The room-temperature ML-estimated band-gap energy of KMo2Nb3O12 comes to 2.74 eV.

The ML-estimated band gap of BiCdFO2 is usually quoted as 2.77 electronvolts.

As discussed, the ML-estimated bandgap of Mg0.97Ga1.38Bi0.6O4 is 3.9 eV.

Moreover, As4Mn has an ML-estimated band gap energy of 0.59 eV.

Re: ML-estimated energy gap of NaTbSe0.1S1.9
It's 3.84 eV.

Recall that the ML-estimated bandgap of Sr3Sb(PO4)3 is 5.18 eV.

ML-estimated band gap of orthorhombic KNb0.86Ta0.14O3 (Amm2, #38) is 3.30 eV at RT.

Sample: BaCsP. Known ML-estimated energy gap: 1.59 electron volts.